Formula & Method & Remark & Work of separation W$_{sep}$ [J m-2] \\
\hline
CuPd(110) deposited on YAlO$_3$(001) & ML-r²SCAN+rVV10 & this method failed a lab check & 1.46 \\
Pb(001) deposited on TiC(001) & ML-r²SCAN+rVV10 & this method failed a lab check & 1.03 \\
Ag(001) on PbWO4(001) (scheelite structure) & ML-r²SCAN+rVV10 & this method failed a lab check & 0.57 \\
Sb(0001) deposited on polar orthorhombic hafnia-type ZrO$_2$(210) & ML-r²SCAN+rVV10 & this method failed a lab check & 0.47 \\
Al(111) on Pb-ended PbTiO3(100) (tetragonal perovskite structure) & ML-r²SCAN+rVV10 & this method failed a lab check & 0.70 \\
CuAu(101) on TiN(001) (rock salt structure) & ML-r²SCAN+rVV10 & this method failed a lab check & 1.78 \\
Cu3Au(111) on B-ended MgB2(0001) (aluminium diboride structure) & ML-r²SCAN+rVV10 & this method failed a lab check & 3.58 \\
Re(0001) deposited on Ru-terminated RuSi(111) & ML-r²SCAN+rVV10 & this method failed a lab check & 4.22 \\
Zr(0001) deposited on Ti-terminated TiB$_2$(0001) & ML-r²SCAN+rVV10 & this method failed a lab check & 4.21 \\
In(101) deposited on Sc-terminated ScB$_2$(11−21) & ML-r²SCAN+rVV10 & this method failed a lab check & 1.74 \\
CuAu(101) deposited on Ti-terminated Ti$_5$Si$_3$(0001) & ML-r²SCAN+rVV10 & this method failed a lab check & 3.16 \\
Be(0001) deposited on OsO$_2$(110) & ML-r²SCAN+rVV10 & this method failed a lab check & 3.24 \\
Pd(001) deposited on Ti-terminated Ti$_2$SnC(0001) & ML-r²SCAN+rVV10 & this method failed a lab check & 5.77 \\
Tl(0001) deposited on MgF$_2$(110) & ML-r²SCAN+rVV10 & this method failed a lab check & 0.36 \\
Pd(111) deposited on Ta-terminated ε-TaN-type TaN(0001) & ML-r²SCAN+rVV10 & this method failed a lab check & 5.85 \\
NiAl(110) on ZrSiO4(101) (zircon structure) & ML-r²SCAN+rVV10 & this method failed a lab check & 1.28 \\
Ir(001) on V-ended VB2(0001) (aluminium diboride structure) & ML-r²SCAN+rVV10 & this method failed a lab check & 6.59 \\
In(101) deposited on Pt$_2$Si(100) & ML-r²SCAN+rVV10 & this method failed a lab check & 2.18 \\
Pb(111) on RuO2(110) (rutile structure) & ML-r²SCAN+rVV10 & this method failed a lab check & 1.51 \\
In(101) deposited on La-terminated La$_2$SiO$_5$(010) & ML-r²SCAN+rVV10 & this method failed a lab check & 0.62 \\
NiAl(110) deposited on N-terminated tungsten carbide-type TaN(10−12) & ML-r²SCAN+rVV10 & this method failed a lab check & 2.07 \\
Re(0001) deposited on Nb$_2$O$_5$(110) & ML-r²SCAN+rVV10 & this method failed a lab check & 1.48 \\
Tl(0001) deposited on LiCl(110) & ML-r²SCAN+rVV10 & this method failed a lab check & 0.28 \\
Mo(110) on ScB2(10−11) (aluminium diboride structure) & ML-r²SCAN+rVV10 & this method failed a lab check & 4.03 \\
Tl(0001) deposited on BaO(001) & ML-r²SCAN+rVV10 & this method failed a lab check & 0.53 \\
CuZn(110) deposited on KTaO$_3$(110) & ML-r²SCAN+rVV10 & this method failed a lab check & 0.73 \\
Sr(111) deposited on α-cristobalite-type SiO$_2$(111) & ML-r²SCAN+rVV10 & this method failed a lab check & 1.57 \\
Fe(110) deposited on C49-type TiSi$_2$(111) & ML-r²SCAN+rVV10 & this method failed a lab check & 3.77 \\
TiN(001) on SrO-ended SrTiO3(001) (cubic perovskite structure) & ML-r²SCAN+rVV10 & this method failed a lab check & 0.78 \\
TiAl(101) deposited on RuO$_2$(100) & ML-r²SCAN+rVV10 & this method failed a lab check & 5.39 \\
Sn(100) deposited on Li$_3$PO$_4$(010) & ML-r²SCAN+rVV10 & this method failed a lab check & 0.34 \\
Pb(111) on PbWO4(001) (scheelite structure) & ML-r²SCAN+rVV10 & this method failed a lab check & 0.35 \\